Task: estimate the ML-DFT-r2SCAN result for Ti3ScIr2 (#65).
Answer: resistivity × MFP along the best axis 13 ×10⁻¹⁶ Ω m²

Q: What does ML-DFT-r2SCAN give for Sm5Ga3 (#130)?
A: The resistivity × MFP along the best axis is 38 ×10⁻¹⁶ Ω m².